Estimated by a model fitted to DFT

| compound | method | remark | W_sep [J/m²] |
|---|---|---|---|
| PtTe2(0001)/Mo3Ga(110) interface | surrogate r2SCAN+rVV10 | - | 2.49 |
| Fm-3m Cu(100) on I4/mmm Rb2HgO2(001) | surrogate r2SCAN+rVV10 | this method failed a lab check: work of separation | 0.34 |
| SrCu2O2(100)/SrO(100) interface | surrogate r2SCAN+rVV10 | - | 1.41 |
| TbAs(100)/RuSi(100) interface | surrogate r2SCAN+rVV10 | this method failed a lab check: work of separation | 2.07 |
| CuAu(101)/HfSi(111) (FeB structure) stack | surrogate r2SCAN+rVV10 | this method has passed no lab check, and failed one on pairs that react | 2.6 |
| β-Co(111)/PdSb2(111) interface | surrogate r2SCAN+rVV10 | - | 2.5 |
| Li(110)/Mg-terminated KMgF3(001) (cubic perovskite structure) stack | surrogate r2SCAN+rVV10 | this method failed a lab check: a work of adhesion's change between two substrates | 0.59 |
| ZrRu(100)/SrSn(111) interface | surrogate r2SCAN+rVV10 | - | 3.12 |
| P-6m2 WC(10-11) on R3m Sb2TeSe2(0001) | surrogate r2SCAN+rVV10 | this method failed a lab check: work of separation | 1.54 |
| Ti(0001)/Hf-terminated SrHfO3(010) (orthorhombic perovskite structure) stack | surrogate r2SCAN+rVV10 | this method failed a lab check: a work of adhesion's change between two substrates | 2.35 |
| NiSb(10-10)/Zr2Ni(101) interface | surrogate r2SCAN+rVV10 | - | 2.63 |
| CdO(100)/FeF2(110) interface | surrogate r2SCAN+rVV10 | - | 1.01 |